# Learned estimates of DFT results for possibly hypothetical materials

We ran ML-r2SCAN meta-GGA on Ba2IrRh4Sc4Sn2 (space group R-3m) and found that its formation energy per atom is -0.8 eV/atom.